Estimates for ideal, clean interfaces

Pm-3m TlCl(100) on P-43m Cu3TaSe4(110)
functional: surrogate r2SCAN+rVV10
interfacial work of separation: 0.52 J/m^2

Fm-3m Cu(110) on top of Fm-3m Co2FeSi(110)
functional: surrogate r2SCAN+rVV10
interfacial work of separation: 3.54 J/m^2

R-3m Bi(0001) on Fm-3m NiSi2(111)
functional: surrogate r2SCAN+rVV10
interfacial work of separation: 0.61 J/m^2

Pm-3m Cu3Au(110) on top of Pm-3m Sr3SnO(100)
functional: surrogate r2SCAN+rVV10
interfacial work of separation: 2.09 J/m^2

C2/c CaGa4O7(20-1) on top of R-3 CaPdF6(11-20)
functional: surrogate r2SCAN+rVV10
interfacial work of separation: 0.84 J/m^2

I-42d CuAlTe2(001) on top of P2_1/c Pb2O3(10-1)
functional: surrogate r2SCAN+rVV10
interfacial work of separation: 0.43 J/m^2

Pm-3m VRh3(100) on top of Pm-3m Ba3SnO(100)
functional: surrogate r2SCAN+rVV10
interfacial work of separation: 2.48 J/m^2

Pbca HfO2(010) on top of R-3m Bi2Te2Se(0001)
functional: surrogate r2SCAN+rVV10
interfacial work of separation: 0.38 J/m^2

I4_1/amd Mo2N(100) on top of Cmcm KCuO2(010)
functional: surrogate r2SCAN+rVV10
remark: this method failed a lab check: work of separation
interfacial work of separation: 0.33 J/m^2

P4_132 Ta3Al2C(100) on top of Immm Ti3B4(001)
functional: surrogate r2SCAN+rVV10
interfacial work of separation: 4.76 J/m^2

Cmcm ZrSi2(001) on Fm-3m Co(111)
functional: surrogate r2SCAN+rVV10
interfacial work of separation: 3.64 J/m^2

Ta(110) coating on Ta3N5(011)
functional: surrogate r2SCAN+rVV10
remark: this method failed its lab check
interfacial work of separation: 2.94 J/m^2

Bi(0001) coating on NbC(001)
functional: surrogate r2SCAN+rVV10
remark: this method has passed no lab check, and failed one on pairs that react
interfacial work of separation: 0.72 J/m^2

Fd-3m SrPd2(111) on Fm-3m Al(110)
functional: surrogate r2SCAN+rVV10
interfacial work of separation: 2.32 J/m^2

Fm-3m ScAs(100) on top of Fm-3m LiF(100)
functional: surrogate r2SCAN+rVV10
remark: this method failed a lab check: work of separation
interfacial work of separation: 0.47 J/m^2

P4/mmm MnPt(001) on Fm-3m K2SiF6(111)
functional: surrogate r2SCAN+rVV10
remark: this method failed a lab check: work of separation
interfacial work of separation: 0.28 J/m^2